Learned estimates of DFT results for possibly hypothetical materials.

Calculations on N at the Te position (N_{Te}) in monoclinic Cd₂MgTe₃ (Cc) with ML-r2SCAN+rVV10 with HSE06 band edges (remark: further charges may be stable) yield a transition level above valence band (0/-1) of 0.12 eV.
With ML-DD-RSH-CAM, we obtain for Cl at the O position (Cl_{O}) in triclinic C₆H₄RbNO₃ (P1̄) (remark: further charges may be stable) a transition level above valence band (0/-1) of 4.66 eV.
With ML-r2SCAN with HSE06 band edges, we obtain for a missing O atom (v_{O}) in triclinic Pa₂CoBiO₈ (P1̄) (remark: further charges may be stable) a transition level above valence band (0/-1) of 2.23 eV.
With ML-HSE06, we obtain for Li on Zn's site in ZnZrN2 (P3m1) (remark: further charges may be stable) a transition level above valence band (0/-1) of 0.00 eV.
With ML-DD-RSH-CAM, we obtain for a Ga-on-Sr antisite defect (Ga_{Sr}) in monoclinic Ga₂Sr₃N₄ (C2/c) (remark: further charges may be stable) a transition level above valence band (0/-1) of 2.28 eV.
With ML-HSE06, we obtain for F at the O position (F_{O}) in monoclinic CuBi₂SbO₆ (P2₁/c) (remark: further charges may be stable) a transition level above valence band (0/-1) of 2.03 eV.
Calculations on Ru at the Sb position (Ru_{Sb}) in triclinic CsSbBrF₃ (P1̄) with ML-r2SCAN with HSE06 band edges (remark: further charges may be stable) yield a transition level above valence band (0/-1) of 2.41 eV.
With ML-HSE06, we obtain for a missing Nb atom (v_{Nb}) in monoclinic Nb₂ZrBaO₈ (P2) (remark: further charges may be stable) a transition level above valence band (0/-1) of 1.92 eV.
With ML-r2SCAN with HSE06 band edges, we obtain for P on S's site in MgS (R3m) (remark: further charges may be stable) a transition level above valence band (0/-1) of 2.03 eV.
With ML-r2SCAN+rVV10 with HSE06 band edges, we obtain for N at the Se position (N_{Se}) in orthorhombic Sc₂SSe₂ (Immm) (remark: further charges may be stable) a transition level above valence band (0/-1) of 0.00 eV.
Calculations on C on N's site in Ra2BN2F (Pnma) with ML-DD-RSH-CAM (remark: further charges may be stable) yield a transition level above valence band (0/-1) of 2.38 eV.
Calculations on As at the S position (As_{S}) in trigonal ordered Cd₀.₂Zn₀.₈S (P3m1) with ML-r2SCAN with HSE06 band edges (remark: further charges may be stable) yield a transition level above valence band (0/-1) of 0.90 eV.
With ML-HSE06, we obtain for Si on a lattice site (Si_{B}) in rhombohedral boron (B) (R3̄m) (remark: further charges may be stable) a transition level above valence band (0/-1) of 1.59 eV.
With ML-DD-RSH-CAM, we obtain for K at the Ba position (K_{Ba}) in trigonal barium orthosilicate (Ba₂SiO₄) (P3̄m1) (remark: further charges may be stable) a transition level above valence band (0/-1) of 2.01 eV.
With ML-r2SCAN+rVV10 with HSE06 band edges, we obtain for a missing F atom (v_{F}) in orthorhombic AsNF₂ (Cmc2₁) (remark: further charges may be stable) a transition level above valence band (0/-1) of 3.24 eV.
Calculations on Mg vacancy in MgHgSi2N4 (I-4) with ML-HSE06 (remark: further charges may be stable) yield a transition level above valence band (0/-1) of 1.05 eV.
With ML-DD-RSH-CAM, we obtain for Mg on Ga's site in In7GaAs8 (F-43m) (remark: further charges may be stable) a transition level above valence band (0/-1) of 0.01 eV.
With ML-DD-RSH-CAM, we obtain for As on S's site in TlSCl (Pnnm) (remark: further charges may be stable) a transition level above valence band (0/-1) of 1.39 eV.
Calculations on C at the O position (C_{O}) in triclinic silver ditungstate (Ag₂W₂O₇) (P1̄) with ML-HSE06 (remark: further charges may be stable) yield a transition level above valence band (0/-1) of 1.39 eV.
Calculations on Pm on N's site in Cs3OsN3 (P63/m) with ML-HSE06 (remark: further charges may be stable; 4f levels left out) yield a transition level above valence band (0/-1) of 2.19 eV.
With ML-HSE06, we obtain for Mg at the Sc position (Mg_{Sc}) in orthorhombic ScAuBaTe₂Se (Cmcm) (remark: further charges may be stable) a transition level above valence band (0/-1) of 0.00 eV.
Calculations on C at the As position (C_{As}) in hexagonal CuCaAs (P6₃/mmc) with ML-HSE06 (remark: further charges may be stable) yield a transition level above valence band (0/-1) of 0.00 eV.
Calculations on Si at the N position (Si_{N}) in monoclinic ordered In₀.₂₅Ga₀.₇₅N (Cm) with ML-r2SCAN with HSE06 band edges (remark: further charges may be stable) yield a transition level above valence band (0/-1) of 1.48 eV.
Calculations on O at the F position (O_{F}) in trigonal MgCuSrF₆ (P3̄1c) with ML-r2SCAN with HSE06 band edges (remark: further charges may be stable) yield a transition level above valence band (0/-1) of 3.29 eV.
With ML-r2SCAN with HSE06 band edges, we obtain for B at the O position (B_{O}) in triclinic MoScO₄ (P1̄) (remark: further charges may be stable) a transition level above valence band (0/-1) of 1.78 eV.
With ML-HSE06, we obtain for a N-on-Te antisite defect (N_{Te}) in monoclinic HfThN₂Te (P2₁/m) (remark: further charges may be stable) a transition level above valence band (0/-1) of 0.26 eV.
Calculations on a missing Ga atom (v_{Ga}) in tetragonal GaAl₂NaSe₄ (I4̄2m) with ML-r2SCAN+rVV10 with HSE06 band edges (remark: further charges may be stable) yield a transition level above valence band (0/-1) of 0.59 eV.
Calculations on a missing Si atom (v_{Si}) in monoclinic europium thiosilicate (Eu₂SiS₄) (P2₁/m) with ML-r2SCAN with HSE06 band edges (remark: further charges may be stable) yield a transition level above valence band (0/-1) of 0.90 eV.
Calculations on La vacancy in Rb2LaYS4 (P2/m) with ML-r2SCAN+rVV10 with HSE06 band edges (remark: further charges may be stable) yield a transition level above valence band (0/-1) of 1.08 eV.
Calculations on Ti at the Al position (Ti_{Al}) in beta-aluminum fluoride with ML-HSE06 (remark: further charges may be stable) yield a transition level above valence band (0/-1) of 8.31 eV.
Calculations on Au on O's site in ZrO2 (Pbca) with ML-r2SCAN with HSE06 band edges (remark: further charges may be stable) yield a transition level above valence band (0/-1) of 3.46 eV.
With ML-HSE06, we obtain for F on S's site in Ba2SeS (R-3m) (remark: further charges may be stable) a transition level above valence band (0/-1) of 3.24 eV.